- Hf3TiNi4 (Imm2): ML-r²SCAN, from the Fermi surface mean plasma frequency 3.16 eV